At the ML-r²SCAN level, Ag1 Li1 O1 (Pmn2_1, No. 31) shows a predicted band gap of 1.0 eV.